Machine-learning estimates, not calculations

compound	functional	remark	work of separation [J m-2]
Ta2Se3 (10-1)/hexagonal La (0001)	surrogate r2SCAN+rVV10	-	1.69
TiSe2 (0001)/Ti2AlN (10-10)	surrogate r2SCAN+rVV10	-	1.1
TiIr3 (110)/Mo3Ga (110)	surrogate r2SCAN+rVV10	-	6.38
Pt3Sn(111) on LiCl(001) (rock salt structure)	surrogate r2SCAN+rVV10	this method failed a lab check: a work of adhesion's change between two substrates	0.41